Surrogate-model predictions

Crystal, Theory, Remark, Work of separation [J/m2]
In(101) on NaTaO3(001) (orthorhombic perovskite structure), ML-estimated r2SCAN+rVV10, this method failed a lab check: a work of adhesion's change between two substrates, 0.5
Ru (0001) on a caesium chloride-type RuSi (110) substrate, ML-estimated r2SCAN+rVV10, "this method has passed no lab check, and failed one on pairs that react", 4.8
LaPt2 (111) grown on ErMg (111), ML-estimated r2SCAN+rVV10, -, 3.1
TiW (100) [bcc (100)] grown on Pt3Si (110), ML-estimated r2SCAN+rVV10, -, 5
Cu (111) on a VSi-terminated A15-type V3Si (001) substrate, ML-estimated r2SCAN+rVV10, "this method has passed no lab check, and failed one on pairs that react", 3.6
I4/mmm La2O2Te(101) on P-3m1 BaMg2As2(0001), ML-estimated r2SCAN+rVV10, -, 0.9
Pt3Sn (111) on an antifluorite-type Li2O (110) substrate, ML-estimated r2SCAN+rVV10, this method failed a lab check: a work of adhesion's change between two substrates, 1.2
Os (0001) grown on CuTe (001), ML-estimated r2SCAN+rVV10, -, 1.6
ScAl3 (100) grown on Ca4Bi2O (001), ML-estimated r2SCAN+rVV10, this method failed a lab check: work of separation, 0.9
HoTl (111) grown on Na2PtO2 (011), ML-estimated r2SCAN+rVV10, this method failed a lab check: work of separation, 1.3
Be(0001) on TiAl-ended Ti3AlN(111) (antiperovskite structure), ML-estimated r2SCAN+rVV10, "this method has passed no lab check, and failed one on pairs that react", 3.8
Pm-3m SrTl(110) on P63/mmc Ru(0001), ML-estimated r2SCAN+rVV10, -, 2.6
FeSn (20-21) grown on SrCN2 (01-12), ML-estimated r2SCAN+rVV10, this method failed a lab check: work of separation, 0.5
I4/mcm Ta2Ni(110) on P63/mcm Y5Si3(0001), ML-estimated r2SCAN+rVV10, -, 3.7
Pm-3m TiIr3(100) on I-42d CaGeN2(110), ML-estimated r2SCAN+rVV10, this method failed a lab check: work of separation, 2.6
Zr9S2 (001) grown on Ba2ZrS4 (001), ML-estimated r2SCAN+rVV10, this method failed a lab check: work of separation, 1.5
Ni3C (10-14) grown on Ta4N5 (001), ML-estimated r2SCAN+rVV10, -, 3.5
LaGa2 (0001) grown on TaGe2 (0001), ML-estimated r2SCAN+rVV10, -, 2.6
MgB2 (10-11) grown on Bi4Se3 (0001), ML-estimated r2SCAN+rVV10, -, 0.7
YPt2 (111) grown on Ir (100), ML-estimated r2SCAN+rVV10, -, 4.9
Fdd2 PtF4(010) on F-43m CdTe(111)B, ML-estimated r2SCAN+rVV10, -, 1.1
Pd7Se2 (001) grown on Cu2GeTe3 (010), ML-estimated r2SCAN+rVV10, -, 1.2
Cs (110) grown on tetragonal PbTiO3 (210), ML-estimated r2SCAN+rVV10, this method failed a lab check: work of separation, 1.2
Ti2AlC (0001) grown on BaAg2 (011), ML-estimated r2SCAN+rVV10, -, 2.1